Estimates for ideal, clean interfaces

Al(111) on a ScGe(010) substrate / ML-predicted r2SCAN+rVV10 / ideal work of separation (W_sep) 1.7 J/m^2
Cmcm ScSi(010) on Cmcm ZrGe2(021) / ML-predicted r2SCAN+rVV10 / ideal work of separation (W_sep) 2 J/m^2